Properties predicted by machine learning for real and hypothetical materials (not simulated directly)

Within ML-r2SCAN+rVV10, amorphous Ti64Au29Pb7 oxide (remark: a learned potential made the glass) is found to have an E of 87 GPa.
Within ML-r2SCAN+rVV10, Ta₀.₈₇Al₀.₁₃O₂.₃₇ glass (remark: a learned potential made the glass) is found to have an E of 92 GPa.
Within ML-r2SCAN+rVV10, Ta₂O₅-MgO-HfO₂ glass (43.6 mol% MgO and 6 mol% HfO₂, balance Ta₂O₅) (remark: a learned potential made the glass) is found to have an E of 103 GPa.
Sn₀.₆₄Zn₀.₂₁In₀.₁₅O₁.₇₁₅ glass was studied in ML-r2SCAN+rVV10 (remark: a learned potential made the glass), where its E equals 121 GPa.
Within ML-r2SCAN+rVV10, amorphous Ti74Pb19Si7 oxide (remark: a learned potential made the glass) is found to have an E of 87 GPa.
Within ML-r²SCAN, non-crystalline Cu₄₈W₅₂ (remark: a learned potential made the glass; the modulus is about 15% above a fully relaxed glass's) is found to have an E of 156 GPa.
Y₀.₇₅Hf₀.₂Zr₀.₀₅OxNy glass (N/(N+O) = 0.43) was studied in ML-r2SCAN+rVV10 (remark: a learned potential made the glass), where its E equals 115 GPa.
Si₀.₈₄B₀.₁Y₀.₀₆O₁.₉₂ glass was studied in ML-r2SCAN+rVV10 (remark: a learned potential made the glass), where its E equals 61 GPa.
As₆₁Te₃₉ glass was studied in ML-r2SCAN+rVV10 (remark: a learned potential made the glass), where its E equals 21.6 GPa.
Within ML-r²SCAN, non-crystalline B₃₈Fe₅₆Ga₆ (remark: a learned potential made the glass; the modulus is about 15% above a fully relaxed glass's) is found to have an E of 208 GPa.
B₂O₃-MgO-SiO₂-P₂O₅ glass (36.6 mol% B₂O₃, 11.3 mol% SiO₂ and 4.2 mol% P₂O₅, balance MgO) was studied in ML-r2SCAN+rVV10 (remark: a learned potential made the glass), where its E equals 66 GPa.
Within ML-r2SCAN+rVV10, In₇₄Se₁₈Si₈ glass (remark: a learned potential made the glass) is found to have an E of 41.1 GPa.
Within ML-r2SCAN+rVV10, Ge₈S₇₆Se₁₆ glass (remark: a learned potential made the glass) is found to have an E of 10.6 GPa.
Within ML-r2SCAN+rVV10, amorphous Si44Ta41Al15 oxide (remark: a learned potential made the glass) is found to have an E of 73 GPa.
Within ML-r2SCAN+rVV10, SiO₂-In₂O₃-ZnO glass (25.6 mol% ZnO and 22 mol% In₂O₃, balance SiO₂) (remark: a learned potential made the glass) is found to have an E of 85 GPa.
amorphous Ag65Si30Ca5 oxide was studied in ML-r2SCAN+rVV10 (remark: a learned potential made the glass), where its E equals 64 GPa.
As₃₆Ge₂₆P₉Te₂₉ glass was studied in ML-r2SCAN+rVV10 (remark: a learned potential made the glass), where its E equals 29.8 GPa.
Si₀.₁₈B₀.₈₂ glass (2.404 g/cc) was studied in ML-r2SCAN+rVV10 (remark: a learned potential made the glass), where its E equals 254 GPa.
Within ML-r2SCAN+rVV10, Al₀.₇₆Hf₀.₁₉Sr₀.₀₅O₁.₅₇ glass (remark: a learned potential made the glass) is found to have an E of 146 GPa.
Within ML-r2SCAN+rVV10, Nb₂O₅-SrO glass (48.5 mol% SrO, balance Nb₂O₅) (remark: a learned potential made the glass) is found to have an E of 61 GPa.
Within ML-r2SCAN+rVV10, amorphous B58Ge42 oxide (remark: a learned potential made the glass) is found to have an E of 32.6 GPa.
amorphous Hf57Zr34Si9 oxide was studied in ML-r2SCAN+rVV10 (remark: a learned potential made the glass), where its E equals 138 GPa.
Within ML-r2SCAN+rVV10, H₂₂N₁₈Si₃₆Ta₂₄ glass (2.372 g/cc) (remark: a learned potential made the glass) is found to have an E of 145 GPa.
Within ML-r2SCAN+rVV10, Ta₂O₅-BaO glass (35.1 mol% Ta₂O₅, balance BaO) (remark: a learned potential made the glass) is found to have an E of 54 GPa.